Neural-network predictions for known or invented materials (not first-principles results):

GaMgP (C2) by ML-r²SCAN+rVV10 → K_0 61 GPa